{"compound": "ScRhPtAl", "space_group": "F-43m", "method": "ML-DFT-r2SCAN", "dip position in the reflection spectrum [nm]": 454}
{"compound": "hexagonal Lu (10-10) on cubic MgCu₂ (111)", "method": "ML-r2SCAN+rVV10", "contact potential difference [eV]": -0.9}
{"compound": "rhombohedral silver(III) oxide", "space_group": "R-3", "method": "ML-r2SCAN+rVV10", "F_vib(600 K) [meV per atom]": -66}
{"compound": "rhombohedral La₄P₂Se", "space_group": "R-3m", "method": "ML-r2SCAN+rVV10", "energy of the lowest-lying plasmon [eV]": 12}